Learned estimates of DFT results (not first-principles results).

- CsZn₂F₅ (Cmcm): ML-DFT (r2SCAN) (remark: without LO-TO splitting) highest zone-center phonon frequency 499 cm⁻¹
- KSmF₄ (Pnma): ML-DFT (r2SCAN) (remark: without LO-TO splitting) highest zone-center phonon frequency 435 cm⁻¹
- Na2SrYTlF11 (Pmmm): ML-DFT (r2SCAN) (remark: without LO-TO splitting) highest zone-center phonon frequency 469 cm⁻¹
- Te(IO₃)₄ (P1̄): ML-r²SCAN+rVV10 (remark: without LO-TO splitting) highest zone-center phonon frequency 830 cm⁻¹
- Ba₄CaTi₅O₁₅ (P4/mmm): ML-r²SCANh (remark: without LO-TO splitting) highest zone-center phonon frequency 792 cm⁻¹
- BaCH₄ (Pnma): ML-DFT (r2SCAN) (remark: without LO-TO splitting) highest zone-center phonon frequency 2897 cm⁻¹
- CaTe6O13 (P-1): ML-r²SCAN+U (remark: without LO-TO splitting) highest zone-center phonon frequency 797 cm⁻¹
- Ba2BiTaO6 (Imm2): ML-DFT (r2SCAN) (remark: without LO-TO splitting) highest zone-center phonon frequency 775 cm⁻¹